Surrogate-model predictions

When tetragonal LaCuOSe(102) with a half-Heusler VFeSb(110) overlayer is calculated with ML-predicted r²SCAN+rVV10, the work of separation is 1.51 J m-2.
We ran ML-predicted r²SCAN+rVV10 on hexagonal Be(10-10) with a cubic AuZn(100) overlayer and found that its work of separation is 2.6 J m-2.
When rhombohedral Ni3C(01-12) with a fcc Co(111) overlayer is calculated with ML-predicted r²SCAN+rVV10, the work of separation is 3.79 J m-2.
We ran ML-predicted r²SCAN+rVV10 on Pnma PdSi(011) on P4/mbm Hf3Si2(100) and found that its work of separation is 3.36 J m-2.